1. YbCuBi (P63/mmc), (11-24) surface: ML-DFT-r2SCAN work function 3.68 eV
2. Na2CuF4 (P21/c, #14), at 300 K: ML-DFT-r2SCAN isotopically pure lattice thermal conductivity 2.28 W/(m K)
3. Pd3CuNi12 (P4/mmm, #123): ML-DFT-r2SCAN plasma frequency 5.99 eV
4. a-WNiTaB (atomic ratio W:Ni:Ta:B = 50:36:10:4): ML-DFT-r2SCAN (remark: a learned potential made the glass; the modulus is about 15% above a fully relaxed glass's) Young's modulus 192 GPa